Estimates, from a fitted model

Columns: ML-estimated work function [eV]; ML-estimated formation enthalpy [eV/at.]; ML-estimated highest optical phonon frequency [cm⁻¹]; ML-estimated melting point [K]; ML-estimated volume per atom [Å³]
PrO0.25B5.62 is 3.06 -0.59 1208 2800 10.1
Dy6 Hg1 S14 Si2 is 5.02 -1.77 537 1500 21
Y0.8Sm0.2 is 3.07 -0.05 144 1400 33
Sb4 Sn3 is 4.61 -0.06 146 640 30
V6InSi4Te15 is 4.80 -0.42 455 1200 26
Li9 Si4 [#63] is 2.63 -0.25 490 1100 15.6
O2 P1 is 5.25 -2.17 1339 610 13.5
Y0.92Nd0.08 is 3.14 -0.08 154 1600 33
Br5 Cd1 K3 is 4.23 -1.75 183 800 33
ZrS1.42Se0.58 [#164] is 5.33 -1.71 328 1600 23
Bi3 In1 Y4 is 3.79 -0.91 173 1900 29
Cl3 H6 N1 O1 Te1 is 5.19 -0.55 2882 400 14.4
Ba1 S6 is 4.70 -0.73 499 690 26
CH6NSiCl3 is 4.96 -0.66 2956 340 14.7
B2Ni is 5.31 -0.15 860 1700 7.7
In3 Se4 is 4.76 -0.61 207 1100 26
P0.9As0.1 is 4.56 -0.04 490 860 19.9
As2 O4 Si1 is 5.36 -1.90 979 870 15.3
Ta0.01Ti0.99C0.96 is 4.39 -0.97 572 3300 10.6
Rh2 Si1 is 4.68 -0.72 383 1900 13.1
Sb0.92As0.08 is 4.59 -0.04 164 780 30
Ca1 Pd1 is 3.10 -0.66 163 1300 22
CeAs0.05B6.15 [#221] is 2.70 -0.56 1270 2900 10.2
Al2 Fe1 S4 is 5.06 -1.15 510 1500 19.0